Surrogate-model predictions for possibly hypothetical materials (not calculations)

Task: estimate the ML-hybrid DFT (HSE06) result for orthorhombic Pt3Ca2S8 in #44.
Answer: predicted band gap 1.80 eV

Task: estimate the ML-hybrid DFT (HSE06) result for cubic antiperovskite Sr3AsN.
Answer: electronic permittivity 7.21

Q: What does ML-r2SCAN+rVV10 give for the Hf-terminated aluminium diboride-type HfB2 (0001)/V (110) interface (remark: this method failed a lab check)?
A: The work of separation is 4.78 J/m².

Task: estimate the ML-DFT (r2SCAN) result for the orthorhombic Pd11V (110) surface in #65.
Answer: work function 4.81 eV

Task: estimate the ML-r2SCAN with HSE06 band edges result for the point defect Al_Zn in trigonal ZnHg2P2 in #156 (remark: further charges may be stable).
Answer: transition level above valence band (+1/0) 0.32 eV

Task: estimate the ML-r2SCAN+rVV10 with HSE06 band edges result for MoSi2 (001) [I4/mmm]/TeO2 (101) [P4_12_12] (remark: this method failed a lab check).
Answer: electron barrier 1.59 eV

Task: estimate the ML-DFT (r2SCAN) result for tetragonal Ga8Pd4Nb in #139.
Answer: plasma frequency 4.18 eV

Q: What does ML-r2SCAN+U+rVV10 give for monoclinic VScCl6 in #15?
A: The hole mass is 11.9 m_e.

Task: estimate the ML-DFT (r2SCAN) result for tetragonal Ir3Ga4Al4Ti3 in #123.
Answer: predicted band gap 0.00 eV

Q: What does ML-r2SCAN with HSE06's shift give for amorphous As29Sb19Zn27Se25 (remark: a learned potential made the glass; this method failed a lab check)?
A: The predicted Tauc gap is 0.88 eV.

Q: What does ML-r2SCAN+rVV10 give for amorphous C39Fe42H19 at 1.963 g/cm³ (remark: a learned potential made the glass)?
A: The Young's modulus is 153 GPa.

Task: estimate the ML-r2SCAN+rVV10 result for the rutile-type SnO2 (101)/Ca (111) interface (remark: this method failed a lab check).
Answer: work of separation 3.67 J/m²

Q: What does ML-r2SCAN with HSE06's shift give for amorphous Si62Mo38 oxynitride with 22% N (remark: a learned potential made the glass; this method failed a lab check)?
A: The predicted Tauc gap is 3.66 eV.

Q: What does ML-DFT (r2SCAN) give for hexagonal Co3Cr in #194?
A: The formation energy is 0.17 eV per atom.

Q: What does ML-r2SCAN+rVV10 with HSE06 band edges give for YH2 (111) [Fm-3m]/Sr4P2O (101) [I4/mmm] (remark: this method failed a lab check)?
A: The electron barrier is 0.31 eV.

Q: What does ML-r2SCAN+rVV10 give for the TaSe2/TiS3 monolayer contact?
A: The unrelaxed work of separation is 0.29 J/m².

Task: estimate the ML-hybrid DFT (HSE06) result for glassy S-As-Sb (36 at.% As and 10 at.% Sb, balance S) (remark: a learned potential made the glass).
Answer: predicted gap without tail states 2.45 eV

Task: estimate the ML-DFT (r2SCAN) result for dilute-limit Cu incorporation in cubic Sn in #227.
Answer: heat of solution from its element 1.29 eV

Task: estimate the ML-hybrid DFT (HSE06) result for rhombohedral PdBi6Ag7Ba6O24 in #167.
Answer: predicted band gap 0.00 eV

Task: estimate the ML-r2SCAN+U result for CoOsTeO6 in P-1.
Answer: hole mass 3.8 m_e

Task: estimate the ML-r2SCAN with HSE06 band edges result for NbGa3/Si (110), with Sr segregation (remark: this method failed a lab check).
Answer: electron barrier 0.41 eV

Q: What does ML-DFT (r2SCAN) give for orthorhombic Zn3Zr2As in #69?
A: The plasma frequency is 2.88 eV.

Task: estimate the ML-r2SCANh result for EuAlP in Pna21 (remark: without LO-TO splitting).
Answer: highest zone-center phonon 425 cm⁻¹

Q: What does ML-DFT (r2SCAN) give for tetragonal MgAg2GeAu2S7 in #82?
A: The static dielectric constant is 11.3.